Machine-learning estimates, not calculations

[ML-estimated HSE06] InP (indium phosphide), Se dopant on a P site paired with interstitial Ni: binding energy (energy released on pairing) for neutral pair from neutral constituents = 0.01 eV
[ML-HSE06] 4H-SiC in P63mc, Mg on Si's site next to S on C's site: binding energy (energy released on pairing) for (Mg_Si–S_C)^{0} from Mg_Si^{2-} + S_C^{2+} = 2.67 eV
[ML-estimated HSE06] BN in F-43m, Cl on N's site next to Ti on B's site: binding energy (energy released on pairing) for n-type limit, E_F = E_c = 1.9 eV
[surrogate HSE06] monoclinic HfO2 in P21/c, #14, Ca dopant on a Hf site paired with a Na dopant on a Hf site: binding energy (energy released on pairing) for (Ca_Hf–Na_Hf)^{0} from Ca_Hf^{0} + Na_Hf^{0} = 1.13 eV
[surrogate HSE06] 2H-MoS2 in P63/mmc, Ge on Mo's site next to Ta on Mo's site (remark: shallow levels aren't counted): (-/2-) defect level above the top of the valence band = 0.68 eV
[surrogate HSE06] rutile SnO2, Cd dopant on a Sn site paired with a Zn dopant on a Sn site: binding energy (energy released on pairing) for neutral pair from neutral constituents = 1.2 eV
[ML-HSE06] ordered ferroelectric HfZrO4 in Pc, #7, migration of the Cu interstitial, neutral charge state: migration barrier = 1.22 eV
[ML-estimated HSE06] monoclinic ZrO2 in P21/c, #14, Mg dopant on a Zr site paired with a Sn dopant on a Zr site (remark: shallow levels aren't counted): (+/0) defect level above the top of the valence band = 0.67 eV
[ML-predicted HSE06] anatase TiO2, Ca dopant on a Ti site paired with an Y dopant on a Ti site (remark: shallow levels aren't counted): acceptor ionization energy (0/-) = 1.06 eV
[surrogate HSE06] Si, interstitial Li paired with interstitial Li: binding energy (energy released on pairing) for (Li_i–Li_i)^{0} from Li_i^{+} + Li_i^{+} + 2 e⁻ = -0.03 eV
[estimated HSE06] GaN (gallium nitride), Mn dopant on a Ga site paired with a Mn dopant on a Ga site (remark: shallow levels aren't counted): acceptor ionization energy (0/-) = 1.69 eV
[ML-estimated HSE06] InGaZnO4 (indium gallium zinc oxide) in P2/m, #10, Sn dopant on an In site paired with interstitial K, an ordered alloy: binding energy (energy released on pairing) for neutral pair from neutral constituents = -0.39 eV
[surrogate r²SCAN] bixbyite In2O3 in Ia-3, #206, V_In-mediated Nb_In diffusion, 1- charge state: migration barrier = 3.03 eV
[estimated HSE06] corundum (Al2O3), As dopant on an Al site paired with interstitial F: binding energy (energy released on pairing) for (As_Al–F_i)^{0} from As_Al^{+} + F_i^{-} = 0.87 eV
[surrogate HSE06] rhombohedral LaAlO3, Hf dopant on a La site paired with interstitial Ni: binding energy (energy released on pairing) for (Hf_La–Ni_i)^{3+} from Hf_La^{+} + Ni_i^{2+} = 0.25 eV
[ML-predicted HSE06] C in Fd-3m, B migration by the interstitial mechanism, diamond-cubic, charge +3: migration barrier = 1.29 eV